About these data: all values are estimated by a machine-learned model of the named method and are neither calculated nor measured. Some random noise has been added.

With exchange and correlation described by estimated r²SCAN, the segregation energy per dopant atom for the C interstitial at the La₂Ni₃ (relaxed from COD 1540869)/Si(110) interface (remark: an idealized interface) is -3.0 eV.
For the binding energy (positive if they attract) (between neutral defects) of N at the O position complexed with a N interstitial (N_O–N_i) in corundum (Al2O3), estimated HSE06 yields 2.0 eV.
Within estimated HSE06, the complex binding energy (neutral defects, > 0 is attractive) for Se on F's site next to interstitial Nb in CaF2 (Fm-3m) comes to about 5.9 eV.
The short answer is that the estimated HSE06 association energy for neutral pair from neutral constituents (energy released on pairing) for the Sc–Si complex (Sc$_\text{i}$–Si$_\text{As}$) in AlAs is 2.2 eV.
System: S on O's site next to interstitial vanadium in HfSiO4 (I41/amd); functional: estimated HSE06; binding energy Eb for neutral defects (energy cost of separating the pair): 0.6 eV.
When a defect pair of Mn replacing Si and vanadium replacing Si in 4H-SiC (P63mc) is treated with estimated HSE06, the binding energy (positive if they attract) (between neutral defects) is about 3.0 eV.
If estimated r²SCAN is used for In occupying one Ge site at the plane of contact between AuGa (relaxed from COD 9008926) and Ge(110) (remark: an idealized interface), the resulting best-site segregation energy (interface minus semiconductor interior) is about -0.4 eV.
The total binding energy (energy released on assembling the neutral cluster from isolated neutral defects) for the vacancy-centred MgAlV cluster in diamond-cubic germanium, according to estimated HSE06, is 2.5 eV.
